Rough figures, taken from calculations and perturbed at random

{"compound": "α-quartz GeO2", "space_group": "P3121", "system": "Al at a Ge site paired with a H interstitial", "method": "approximate HSE06", "neutral binding energy [eV]": 4.95}
{"compound": "cubic In2O3", "system": "zinc at an indium site paired with a zinc atom occupying an indium site", "method": "approximate HSE06", "remark": "the host may rearrange around Zn_In–Zn_In(+2); the host may rearrange around Zn_In(+1)", "binding energy of the pair in charge state +2 [eV]": 1.21}
{"compound": "wurtzite GaN", "system": "first-neighbour pair formed by C at a site normally held by N and In on the Ga sublattice", "method": "approximate HSE06", "position of the 0/-1 level above the VBM [eV]": 0.72}
{"compound": "β-Ga2O3", "system": "nearest-neighbor pair of an O interstitial and a H_i interstitial", "method": "approximate HSE06", "pair binding energy (H_i(+1) + O_i(-2) → H_i–O_i(-1)) [eV]": 1.9}